Learned estimates of DFT results for known or invented materials (not simulated directly).

Task: estimate the ML-r2SCAN+rVV10 result for glassy lanthanum hafnium oxynitride (Hf/(La+Hf) = 0.27, N/(N+O) = 0.15) (remark: a learned potential made the glass).
Answer: tensile modulus 88 GPa